Machine-learning estimates, not calculations

According to surrogate HSE06, Ag on Hf's site next to C on O's site in HfO2 (Pca21) has a binding energy (positive if they attract) (Ag_Hf(-3) + C_O(+2) → Ag_Hf–C_O(-1)) of 2.5 eV.

According to ML-HSE06, Ti on Si's site next to interstitial Co in 4H-SiC (P63mc) has a binding energy (positive if they attract) (Ti_Si(-1) + Co_i(0) → Ti_Si–Co_i(-1)) of 1.07 eV.